Estimated by a model fitted to DFT

We ran ML-estimated r²SCAN+rVV10 on HfW2 (111) [Fd-3m] on top of TlBiTe2 (0001) [R-3m] (remark: this method failed a lab check: work of separation) and found that its work of separation is 2.17 J/m².
When I-4 Zr3Te(110) on P6/mmm LaCu2(10-11) is calculated with ML-estimated r²SCAN+rVV10, the work of separation is 2.81 J/m².